PbFCl-type neodymium oxychloride (001) contacted by fcc platinum(110)
functional: ML-r²SCAN+rVV10 with HSE06 band edges
remark: this method failed a lab check; 4f levels left out
electron barrier: 2.7 eV